Rough figures, taken from calculations and perturbed at random.

We report the approximate HSE06 + SOC valence-band offset (first layer minus the second layer) for the In0.25Ga0.75As0.8125P0.1875/GaAs heterojunction on GaAs(110) as -0.05 eV.
In this work, the valence-band offset (first layer minus the second layer) for the SrSnO3/Ba0.5Pb0.5Hf0.75Sn0.25O3 heterojunction on Ba0.5Pb0.5Hf0.75Sn0.25O3(001) at the approximate dielectric-dependent hybrid + SOC level is -0.78 eV.
With the approximate HSE06 + SOC functional, the valence-band offset (first layer minus the second layer) for the AlxGa1−xN (x = 0.4375)/GaN heterojunction on GaN(0001) (remark: this method failed a lab check: barrier for holes) works out to about -0.31 eV.
Q: What is the approximate dielectric-dependent hybrid + SOC valence-band offset (first layer minus the second layer) for Ba0.5Sr0.5Zr0.5Hf0.5O3/LaScO3 on LaScO3(001)? A: -0.58 eV.
The approximate HSE06 + SOC number for the valence-band offset (first layer minus the second layer) of the AlAs1−xPx (x = 0.75)/InxAl1−xP (x = 0.375) heterojunction on GaAs(001) is about 0.00 eV.
The approximate dielectric-dependent hybrid + SOC value of the valence-band offset (first layer minus the second layer) for the PbSnO3/SrxPb1−xSnO3 (x = 0.5) heterojunction on Sr0.5Pb0.5SnO3(001) is about -0.04 eV.
The valence-band offset (first layer minus the second layer) for the In0.25Al0.1875Ga0.5625As/AlAs1−xSbx (x = 0.125) heterojunction on InP(001), according to approximate HSE06 + SOC, is about 0.0 eV.
